However they are worded, all statements below give machine-learned estimates of the named method's results, not calculations or measurements. Some random noise has been added.

With the estimated DFT-HSE06 functional, the pair binding energy for neutral defects (positive = bound) for B on Si's site next to Na on Si's site in zinc-blende SiGe (F-43m, an ordered alloy) works out to 0.7 eV.
Density functional theory with estimated DFT-HSE06 puts the binding energy (positive if they attract) (between neutral defects) for S on Ge's site next to interstitial Pt in diamond-cubic Ge (Fd-3m) at about 1.42 eV.
The capture energy (drop in energy on adding one neutral interstitial to the neutral cluster) for an interstitial Cr atom trapped by a vacancy with four Sn on neighbouring lattice sites in diamond cubic Si (Fd-3m), according to estimated DFT-HSE06, is 1.88 eV.
With estimated DFT-HSE06, the neutral-interstitial binding energy for diamond cubic Si containing one Mn atom in an interstitial position attached to a dopant-vacancy complex of composition Ge4V is about 2.9 eV.
Evaluating the binding energy (neutral defects, > 0 is attractive) for P on the Ge site complexed with the B interstitial (P_{Ge}–Bᵢ) in zincblende SiGe (F4̄3m, No. 216, ordered alloy structure) with estimated DFT-HSE06 gives about 2.1 eV.
The estimated DFT-HSE06 functional places the pairing energy (isolated defects minus complex) for neutral pair from neutral constituents for a Pt–Y defect pair (Pt_Si–Y_Si) in diamond cubic elemental silicon (No. 227) at 1.6 eV.
For a system consisting of one H atom in an interstitial position trapped by a complex of one vacancy and four B on adjoining lattice sites in diamond-cubic Ge (Fd-3m, cubic), the estimated DFT-HSE06 interstitial binding energy (relative to the existing neutral cluster and a distant neutral interstitial, positive if bound) is 2.9 eV.
We consider H on Ge's site next to interstitial Ag in zinc-blende SiGe (F-43m, an ordered alloy), for which the estimated DFT-HSE06 binding energy (positive if they attract) (between neutral defects) is 2.99 eV.
Based on estimated DFT-HSE06, the E_bind (neutral defects, energy cost of separating the pair) for an In(Si)-Mnᵢ pair in zincblende Si₀.₅Ge₀.₅ (F4̄3m, no. 216, ordered arrangement of the alloy atoms) is estimated at 1.12 eV.
The estimated DFT-HSE06 number for the interstitial-to-cluster binding energy of germanium containing a single Cl interstitial attached to a vacancy with four In on neighbouring lattice sites (remark: all defects neutral) is about 3.61 eV.
